Tl₂SrSe₂ (#166), temperature: 300 by ML-r²SCAN+rVV10 → Tr(κ_L)/3 of the isotopically pure material at 300 K (BTE, r2SCAN functional) 1.2 W/m·K
Ga₇₃Ge₁₈Sb₉ glass by an ML model of a learned potential → density (d) 4.9 g/cm^3
crystalline Ti3HfC4 on amorphous HfSiO4 by ML-r2SCAN meta-GGA (remark: a learned potential made the glass; this method failed a lab check) → WF_eff 4.9 eV
HfMnZn₄ (#216), (110) slab by ML-r2SCAN meta-GGA → workfunction 4.5 eV
lanthanum diantimonide (#64), (111) slab by ML-r²SCAN+rVV10 → workfunction 3.9 eV
amorphous Si63Mg37 oxide by ML-r2SCAN meta-GGA (remark: a learned potential made the glass) → ε_s 6.0
Ta7TiB3Pd3 (Pmmn) by ML-r2SCAN meta-GGA → heat of formation -0.5 eV atom⁻¹
Zn0.1875Cd0.8125Se/In0.75Ga0.25As0.125P0.875 on GaAs0.5Sb0.5(001) by ML-HSE06 + spin-orbit coupling (remark: this method failed a lab check) → electron barrier from the first layer into the second layer 0.2 eV